{"compound": "MnLiNpBr6", "space_group": "C2/m", "method": "ML-r2SCAN+U", "estimated electronic band gap [eV]": 2.1}
{"compound": "HfPt3 on Ge(110)", "method": "ML-r2SCAN", "specific interface energy γi [J/m²]": 0.9}